ML-r2SCAN with HSE06 band edges predicts that Si (001) covered by ScSb (remark: this method failed a lab check) has an n-SBH of 0.22 eV.
ML-r2SCAN with HSE06 band edges gives ZnO (10-10) covered by NbAl<sub>3</sub> (remark: this method failed a lab check) an n-SBH of -0.35 eV.
ML-r2SCAN with HSE06 band edges gives InP (001) covered by YAu (remark: this method failed a lab check) an n-SBH of 0.02 eV.
ML-r2SCAN with HSE06 band edges gives AlGaAs<sub>2</sub> (001) covered by Zr<sub>2</sub>Ag (remark: this method failed a lab check) an n-SBH of 0.69 eV.
ML-r2SCAN with HSE06 band edges gives LaZn5 on InP(001) (remark: this method failed a lab check) an n-SBH of 0.08 eV.
ML-r2SCAN with HSE06 band edges gives InGaP<sub>2</sub> (001) covered by CoGa<sub>3</sub> (remark: this method failed a lab check) an n-SBH of 0.81 eV.
ML-r2SCAN with HSE06 band edges gives ZrRuSi on Si(110), with segregated Ga (remark: this method failed a lab check) an n-SBH of 0.40 eV.
ML-r2SCAN with HSE06 band edges gives Sc2Pt on 3C-SiC(001) (remark: this method failed a lab check) an n-SBH of 0.29 eV.